Machine-learning estimates for possibly hypothetical materials:

[ML-r2SCAN+U] monoclinic Na2Nb3Cr2PO14 (space group C2): m_h = 11.8 mₑ
[ML-r2SCAN+rVV10] trigonal SrMg8Cd3Br24 (space group P-31m): m_h = 3.3 mₑ
[ML-r2SCAN] tetragonal Sc2Cu2O2SeS (space group P4mm): m_h = 0.89 mₑ
[ML-r2SCAN] trigonal RbKCdF6 (space group P-31c): m_h = 29.7 mₑ
[ML-r2SCAN+rVV10] monoclinic NaPtAlO4 (space group P2_1/c): m_h = 2.42 mₑ
[ML-r2SCAN+rVV10] RbAgAl2Cl8 (space group P-3): m_h = 7.7 mₑ
[ML-r2SCAN] YSc3O6 (space group P21/m): m_h = 1.87 mₑ
[ML-r2SCAN+U] triclinic Mn2Al2O7 (space group P-1): m_h = 6.2 mₑ
[ML-r2SCAN] tetragonal Ra3YAs3 (space group I-4c2): m_h = 0.99 mₑ
[ML-r2SCAN] orthorhombic NaScOS (space group Pmc2_1): m_h = 1.07 mₑ
[ML-r2SCAN+rVV10] rhombohedral PbCaS2 (space group R-3m): m_h = 0.44 mₑ
[ML-r2SCAN+rVV10] triclinic C8H10N4O4Se (space group P-1): m_h = 7.1 mₑ
[ML-r2SCAN] double perovskite Sr2LuNbO6: m_h = 4.3 mₑ
[ML-r2SCAN+rVV10] monoclinic ZnMnIn4S8 (space group Cm): m_h = 2.13 mₑ
[ML-r2SCAN] monoclinic KIr(PO4)2 (space group C2/m): m_h = 4.1 mₑ
[ML-r2SCAN, without spin-orbit coupling, averaged at 300 K, over all directions] orthorhombic Hf3O3P2 (space group Cmcm): ⟨m_h*⟩ = 0.50 mₑ
[ML-r2SCAN+rVV10] hexagonal C6H4Cl2N2O2 (space group P6_3mc): m_h = 5.4 mₑ
[ML-r2SCAN] monoclinic CsCN5 (space group P2_1/c): m_h = 17.1 mₑ
[ML-r2SCAN+U] Ca5MnS6 (space group C2/m): m_h = 5.0 mₑ
[ML-r2SCAN] monoclinic Li2SrP2O7 (space group C2/c): m_h = 7.0 mₑ
[ML-r2SCAN] monoclinic Y3Co2Ge4N9 (space group C2): m_h = 3.00 mₑ
[ML-r2SCAN+rVV10] BaAg2SiSe3O (space group Cm): m_h = 0.50 mₑ
[ML-r2SCAN+rVV10] monoclinic K3LaCe2S6 (space group C2/m): m_h = 48 mₑ
[ML-r2SCAN+rVV10] Hf(HPO3)2 (space group P-1): m_h = 3.5 mₑ
[ML-r2SCAN+rVV10] tetragonal CaBiS2F (space group P4/nmm): m_h = 0.204 mₑ
[ML-r2SCAN] K4OsO6 (space group R-3c): m_h = 17.2 mₑ
[ML-r2SCAN] Ba6YbHo2P3O18 (space group Cm): m_h = 14.5 mₑ
[ML-r2SCAN+U] Mg4Te2O9 (space group Cm): m_h = 4.4 mₑ
[ML-r2SCAN+rVV10] orthorhombic Pb3S2(SH)F (space group Pmc2_1): m_h = 0.73 mₑ
[ML-r2SCAN+U] monoclinic CeWO4Br (space group Pc): m_h = 29.0 mₑ
[ML-r2SCAN+rVV10] CsAgGa2Br8 (space group P-3): m_h = 4.2 mₑ
[ML-r2SCAN] orthorhombic Sr9In5Pd4F41 (space group Pccm): m_h = 26.5 mₑ